Surrogate-model predictions

crystal & space group & system & theory & remark & result \\
\hline
SrTiO3 & I4/mcm & Te migration by the interstitial mechanism, tetragonal, charge +6 & surrogate r2SCAN & - & activation energy for migration 3 eV \\
cubic diamond (C) & - & Ge on the C site paired with substitutional Se on the C sublattice & estimated HSE06 & shallow levels aren't counted & +1/0 thermodynamic level below the CBM 2.05 eV \\
wurtzite ZnO & - & single N interstitial immediately neighbouring Li at a site normally held by Zn & ML-predicted HSE06 & shallow levels aren't counted & ε(+1/0) − E_V 1.11 eV \\
LiTaO3 & - & Mn_i in the +2 charge state, rhombohedral & ML-predicted r2SCAN & - & migration barrier 1.37 eV \\
Al2O3 & R-3c & vacancy-mediated Ta diffusion, corundum, on Al's site, paired with a vacancy of Al, charge -1 & estimated r2SCAN & - & diffusion barrier 2.74 eV \\
h-BN & P63/mmc & I on N's site next to La on B's site & ML-predicted HSE06 & - & energy released by the reaction I_N(0) + La_B(0) → I_N–La_B(0) 1.48 eV \\
2H-MoS2 & - & N_S substitution beside C at a Mo site & surrogate HSE06 & - & energy gain upon C_Mo(-1) + N_S(-1) → C_Mo–N_S(-2) -0.28 eV \\
zinc-blende InP & - & Ti_In substitutional defect next to one F atom in place of a host P atom & surrogate HSE06 & shallow levels aren't counted & +1/0 ionization level above the VBM 1.14 eV \\
rutile TiO2 & - & single Ta atom replacing Ti adjacent to the F-on-O substitution & surrogate HSE06 & shallow levels aren't counted & distance of the +1/0 level below the conduction band 0.25 eV \\
alpha-quartz SiO2 & P3221 & nearest-neighbor pair of scandium substituting for silicon and arsenic substituting for silicon & ML-predicted HSE06 & - & energy released by the reaction As_Si(+1) + Sc_Si(-1) → As_Si–Sc_Si(0) 1.41 eV \\
monoclinic ZrO2 & - & Mn on Zr's site next to Y on Zr's site & estimated HSE06 & shallow levels aren't counted & E(+1/0) − E_VBM 0.76 eV \\
hexagonal La2O3 & - & mobile interstitial Co [+2] & ML-predicted r2SCAN & - & migration barrier 0.97 eV \\